Crystal; Space group; Functional; Hole eff. mass [m0]
BaCu2F8; C2, #5; ML-r²SCAN; 12.9
Ag2LaCrO6; Pc, #7; ML-r²SCAN; 4.5
KFe(SeO3)2; R-3, #148; ML-r²SCAN+U; 5.2
RbSrVSe4; P2_1/m, #11; ML-r²SCAN+rVV10; 1.05
Ca8Gd14Al2Rh7O46; P2_1, #4; ML-r²SCAN; 10.0
Y2PtBr2Cl4; Pnnm; ML-r²SCAN; 1.59
AcGaFeCoTeO9; P-1, #2; ML-r²SCAN+U; 9.8
Cs3Li3Th3H12WN12; P-1, #2; ML-r²SCAN; 7.3